These calculated values have been blurred a little, so none is exact

At the approximate r2SCAN level, the interstitial Al atom carrying total charge +1 in 4H-SiC shows a diffusion barrier (within the (0 0 1) plane) of 1.39 eV. At the approximate HSE06 level, La at a Hf site beside Al replacing a Hf atom in HfO2 (space group Pca21) (remark: the host may rearrange around Al_Hf–La_Hf(+1); the host may rearrange around La_Hf(+1)) shows an energy gain upon Al_Hf(0) + La_Hf(+1) → Al_Hf–La_Hf(+1) of 1.34 eV. At the approximate r2SCAN level, F on interstitial sites with charge -1 in ZnO (space group P63mc) (wurtzite) shows a migration enthalpy (within the (0 0 1) plane) of 0.98 eV. At the approximate HSE06 level, a nearest-neighbor pair of C in place of one N atom and C in place of one N atom in orthorhombic Si2N2O shows a binding energy with pair and constituents neutral of -0.04 eV. At the approximate HSE06 level, Al on Ga's site next to interstitial Ga in β-Ga2O3 shows a binding energy of the complex formed via Al_Ga(0) + Ga_i(+1) → Al_Ga–Ga_i(+1) of 0.29 eV. According to approximate HSE06, the Hf_Al-V_Al complex in alpha-Al2O3 (space group R-3c) has a location of ε(-1/-2) above the valence band edge of 1.48 eV. According to approximate HSE06, B on Mg's site next to Li on Mg's site in rock-salt MgO has a transition level above valence band (0/-1) of 6.5 eV. At the approximate HSE06 level, Y occupying one Zr site as a nearest neighbour of H at an interstitial site in baddeleyite (ZrO2) shows a location of ε(0/-2) above the valence band edge of 3.79 eV. According to approximate HSE06, P at a Si site beside Al at a Si site in zircon, ZrSiO4 has a thermodynamic 0/-2 level above the valence band of 5.32 eV. At the approximate HSE06 level, a vacant Si site immediately neighbouring P on the Ge sublattice in SiGe, ordered as zinc blende (the real alloy is random) shows a binding energy (positive if they attract) (Fermi level at mid-gap) of 0.99 eV. According to approximate HSE06, P(i) in the +3 charge state in wurtzite GaN has a kinetic barrier to long-range diffusion (within the (0 0 1) plane) of 1.23 eV. At the approximate HSE06 level, a vacancy on the S sublattice immediately neighbouring the S vacancy in bulk 2H-MoS2 shows an energy lowering upon pairing, v_S(-1) + v_S(0) → v_S–v_S(-1) of 0.09 eV. According to approximate HSE06, the nearest-neighbour pair of a single Fe interstitial and one Au atom in place of a host Si atom in silicon has a +1/0 charge-state transition energy above the VBM of 0.53 eV. According to approximate HSE06, the Mg_Al-Mg_Al complex in wurtzite AlN has a binding energy for Mg_Al(0) + Mg_Al(0) → Mg_Al–Mg_Al(0) of -0.03 eV. According to approximate HSE06, a complex of a single Ga atom replacing Zn and interstitial H at nearest-neighbour separation in InGaZnO4 (space group P2/m) (an ordered alloy) (remark: at or just beyond a band edge in HSE06) has a transition level above valence band (+2/0) of 3.51 eV. According to approximate HSE06, a complex of a Zr atom occupying an Y site and the O vacancy in cubic Y2O3 (space group Ia-3) has a binding energy of the pair in charge state 0 of 0.67 eV. At the approximate HSE06 level, nitrogen in place of one selenium atom next to oxygen on the selenium site in bulk 2H-WSe2 shows a binding energy (positive if they attract) (between neutral defects) of 0.24 eV. At the approximate HSE06 level, migration of interstitial tungsten in HfZrO4 (space group Pc) (ordered ferroelectric, charge +2) shows a migration barrier (along [0 0 1]) of 3.3 eV. According to approximate r2SCAN, Au(i) carrying total charge +1 in zinc-blende AlAs has a migration barrier (in all three dimensions) of 0.06 eV. According to approximate HSE06, interstitial Cl in the -1 charge state in zinc-blende GaSb has a hopping barrier for long-range diffusion (in all three dimensions) of 1.48 eV. At the approximate r2SCAN level, diffusing S interstitials in charge state +2 in YF3 (orthorhombic) shows a hopping barrier for long-range diffusion (along [0 1 0]) of 0.46 eV. At the approximate HSE06 level, a complex of tin at a silicon site and an oxygen atom at an interstitial site in α-quartz SiO2 (space group P3221) shows a thermodynamic charge transition level (+2/+1) from the valence band of 0.3 eV. According to approximate HSE06, Zn on Sn's site next to a vacancy of O in rutile SnO2 (space group P42/mnm) has a binding energy (positive if they attract) (Zn_Sn(0) + v_O(+2) → Zn_Sn–v_O(+2)) of 1.19 eV. At the approximate HSE06 level, N on O's site next to Y on Hf's site in zircon-type HfSiO4 shows a pair binding energy for a Fermi level at mid-gap of -0.69 eV. At the approximate HSE06 level, one O atom in place of a host N atom as a nearest neighbour of the Hf-on-Si substitution in β-Si3N4 (remark: the host may rearrange around Hf_Si–O_N(-1)) shows a ε(+1/-1) − E_V of 3.75 eV. According to approximate HSE06, the Al_B-N_B pair in bulk hexagonal BN has a binding energy of the complex formed via Al_B(0) + N_B(0) → Al_B–N_B(0) of -0.01 eV. At the approximate HSE06 level, Sr replacing a La atom next to Y on the La site in hexagonal La2O3 shows a neutral complex dissociation energy of 0.4 eV. At the approximate HSE06 level, Mg in place of one Al atom paired with a N atom occupying an O site in rhombohedral LaAlO3 (space group R-3c) shows a fixed-charge binding energy for Mg_Al(-1) + N_O(0) → Mg_Al–N_O(-1) of 0.36 eV. At the approximate r2SCAN level, vacancy-mediated W diffusion in Pt (space group Fm-3m) (fcc, on Pt's site, paired with a vacancy of Pt) shows a kinetic barrier to long-range diffusion (in all three dimensions) of 2.79 eV. At the approximate r2SCAN level, Sn on Ga moving with a neighbouring V_Ga in charge state -2 in GaP (zinc-blende) shows a rate-limiting migration barrier (in all three dimensions) of 2.06 eV. At the approximate HSE06 level, Au_int in charge state -1 in BeO (wurtzite) (remark: In r2SCAN a form with the displaced host atom further from the guest, or the host further rearranged, lies up to 0.3 eV below the lowest compact form) shows a migration energy (within the (0 0 1) plane) of 1.59 eV.